Ti3Ta3N7 in P1, titanium–tantalum anti-site defect pair, charge: 0
functional: ML-r2SCAN+rVV10
formation energy of a close antisite pair: -0.3 eV

Os2NbGa in Fm-3m, osmium–niobium anti-site defect pair, charge: 0
functional: ML-r²SCAN
formation energy of a close antisite pair: 2.3 eV

TaBi2AsO8 in P31m, bismuth–tantalum anti-site defect pair, charge: 0
functional: ML-r2SCAN+U
formation energy of a close antisite pair: 1.5 eV

Y6ZnSi2S14 in P3, silicon–zinc anti-site defect pair, charge: 0
functional: ML-r2SCAN+rVV10
formation energy of a close antisite pair: 1.8 eV

PrCdTl in P63/mmc, thallium–cadmium anti-site defect pair, charge: 0
functional: ML-r²SCAN
formation energy of a close antisite pair: 0.2 eV

Ti8VB18 in P4/nmm, vanadium–titanium anti-site defect pair, charge: 0
functional: ML-r²SCAN
formation energy of a close antisite pair: 0.2 eV

ScTi7N8 in Fm-3m, Sc and Ti on each other's sites, charge: 0
functional: ML-r²SCAN
formation energy of a close antisite pair: -0.1 eV

Nb5Ge4 in P63/mcm, Ge and Nb on each other's sites, charge: 0
functional: ML-r²SCAN
formation energy of a close antisite pair: 3.3 eV

La9Nb2InO20 in C2, lanthanum–niobium anti-site defect pair, charge: 0
functional: ML-r²SCAN
formation energy of a close antisite pair: 1.4 eV

Zr3Rh4Ge2 in P-62m, Rh and Ge on each other's sites, charge: 0
functional: ML-r²SCAN
formation energy of a close antisite pair: 1.5 eV

η-Ti3NiAl2O, aluminum–nickel anti-site defect pair, charge: 0
functional: ML-r²SCAN
formation energy of a close antisite pair: 1.2 eV

Er2InTe in Cmcm, erbium–tellurium anti-site defect pair, charge: 0
functional: ML-r2SCAN+rVV10
formation energy of a close antisite pair: 4.2 eV

LiCaV3O9 in P-1, calcium–lithium anti-site defect pair, charge: 0
functional: ML-r²SCAN
formation energy of a close antisite pair: 0.7 eV

Ni2HfSb in P63/mmc, Ni and Sb on each other's sites, charge: 0
functional: ML-r²SCAN
formation energy of a close antisite pair: 3.2 eV

Be9Cr3Co5Ge4 in P1, cobalt–germanium anti-site defect pair, charge: 0
functional: ML-r²SCAN
formation energy of a close antisite pair: 0.7 eV

CdZnSiSe4 in I-4, zinc–cadmium anti-site defect pair, charge: 0
functional: ML-r²SCAN
formation energy of a close antisite pair: 0.1 eV